Estimates, from a fitted model

Columns: ML-estimated lattice thermal conductivity κ_L [W/(m K)]; ML-estimated volume per atom [Å³]; ML-estimated linear coefficient of thermal expansion [10⁻⁶/K]
MnAgAs | 1.60 17.87 18.2
RuSn2Te | 2.37 23.2 11.2
CdCuP | 1.55 16.83 16.6
tetragonal TlPt2Se2 (I4/mmm, #139) | 2.51 22.1 16.3
OsOSe | 17.8 13.96 7.1
Ca0.882Eu0.098Ni4Sb12.08 | 1.75 23.1 13.1
VFe0.8925Ru0.1575Sb | 8.7 16.35 10.2
Rb(PrS2)2 | 1.59 27.4 15.6
Pt0.9Ni0.1Sn0.85Sb0.12Bi0.035 | 1.31 19.46 11.5
CoS0.5Se0.5 | 7.2 15.12 13.1
Cu7C3 | 5.3 11.08 13.0
Te3GeSb | 0.75 31.3 15.1
Cu1.8S0.95Te0.05 | 1.23 15.59 16.0
Bi6CoFe3P | 1.41 21.3 17.7
CuNiO2 | 19.3 9.90 10.4
In2SbP | 9.4 29.4 5.3
Sb2TeIr | 4.04 25.0 9.4
Ge0.99Ti0.0198Pt0.0002Te | 1.74 27.3 15.0
Ba6TiO8 | 1.48 19.12 13.4
Ca12Al3Sb11 | 1.33 29.7 15.0
Ag2In2GeO6 | 2.33 13.66 7.8
NaGaCl4 (P21/c) | 0.71 27.2 27.7
CoSi0.84Ge0.16 | 6.6 11.34 10.9
Yb0.94Fe0.56Mn3.44Sb12.07 | 1.11 23.7 15.3